Estimates, from a fitted model

# ML-estimated Debye temperature θ_D [K]; ML-estimated Youngs modulus [GPa]
Mn$_{1.57}$Fe$_{0.43}$Si: 552 243
Ge$_{2}$O$_{3}$: 339 70
HfRh2: 297 239
Sr2MgZn2As2O2: 310 110
NbNiSi: 476 287
B$_{0.7}$P$_{0.3}$: 1030 374
Y$_{1.2}$In$_{0.8}$O$_{3}$: 446 170
CoMnN: 496 230